# Learned estimates of DFT results for materials that may not exist

When CuRbCl3 (P63/mmc) is calculated with ML-r2SCAN+rVV10, the plasma frequency is 1.41 eV.